ML-r2SCAN+rVV10 gives germanium monosulfide monolayer contacted by aluminum(111) a work per unit area to rigidly separate the interface of 0.58 J/m². ML-r2SCAN+rVV10 predicts that palladium disulfide monolayer contacted by rhodium ditelluride has a work per unit area to rigidly separate the interface of 0.32 J/m². ML-r2SCAN+rVV10 predicts that monolayer BiOI on Ti3C2Cl2 has a work per unit area to rigidly separate the interface of 0.22 J/m². ML-r2SCAN+rVV10 gives monolayer BiOI on Sn(100) a work per unit area to rigidly separate the interface of 0.30 J/m². ML-r2SCAN+rVV10 gives hafnium diselenide monolayer contacted by tantalum(110) a work per unit area to rigidly separate the interface of 1.86 J/m². ML-r2SCAN+rVV10 predicts that lead iodide monolayer contacted by magnesium(10-10) has a work per unit area to rigidly separate the interface of 0.21 J/m². ML-r2SCAN+rVV10 predicts that bismuth oxyiodide monolayer contacted by purple plague (111) has a work per unit area to rigidly separate the interface of 0.34 J/m². ML-r2SCAN+rVV10 predicts that palladium diselenide monolayer contacted by Ta2Se has a work per unit area to rigidly separate the interface of 0.37 J/m². ML-r2SCAN+rVV10 predicts that monolayer PbI2 on Pb(111) has a work per unit area to rigidly separate the interface of 0.25 J/m². ML-r2SCAN+rVV10 gives zirconium trisulfide monolayer contacted by zirconium silicon selenide a work per unit area to rigidly separate the interface of 0.30 J/m². ML-r2SCAN+rVV10 predicts that α-In2Se3 monolayer (tetrahedral indium down) contacted by niobium nitride (100) has a work per unit area to rigidly separate the interface of 1.47 J/m². ML-r2SCAN+rVV10 gives molybdenum diselenide monolayer contacted by tantalum disulfide a work per unit area to rigidly separate the interface of 0.35 J/m². ML-r2SCAN+rVV10 predicts that WSSe monolayer (S side down) contacted by AuIn2(111) has a work per unit area to rigidly separate the interface of 0.42 J/m². ML-r2SCAN+rVV10 predicts that WSSe monolayer (S side down) contacted by hafnium nitride (100) has a work per unit area to rigidly separate the interface of 1.42 J/m². ML-r2SCAN+rVV10 gives MoSSe monolayer (S side down) contacted by Nb2CS2 a work per unit area to rigidly separate the interface of 0.35 J/m². ML-r2SCAN+rVV10 predicts that WSi2N4 monolayer contacted by magnesium(10-10) has a work per unit area to rigidly separate the interface of 0.20 J/m². ML-r2SCAN+rVV10 gives WSSe monolayer (S side down) contacted by gold(110) a work per unit area to rigidly separate the interface of 0.76 J/m². ML-r2SCAN+rVV10 predicts that monolayer InSe on Zn(10-10) has a work per unit area to rigidly separate the interface of 0.33 J/m². ML-r2SCAN+rVV10 predicts that monolayer MoSSe (Se side down) on NbSe2 has a work per unit area to rigidly separate the interface of 0.32 J/m². ML-r2SCAN+rVV10 predicts that indium monoselenide monolayer contacted by nickel(100) has a work per unit area to rigidly separate the interface of 1.88 J/m². ML-r2SCAN+rVV10 predicts that zirconium nitride chloride monolayer contacted by ruthenium(11-20) has a work per unit area to rigidly separate the interface of 0.82 J/m². ML-r2SCAN+rVV10 predicts that platinum ditelluride monolayer contacted by CuZn(110) has a work per unit area to rigidly separate the interface of 0.96 J/m². ML-r2SCAN+rVV10 predicts that tin monosulfide monolayer contacted by zinc(10-10) has a work per unit area to rigidly separate the interface of 0.52 J/m². ML-r2SCAN+rVV10 gives hafnium diselenide monolayer contacted by iridium(110) a work per unit area to rigidly separate the interface of 1.63 J/m².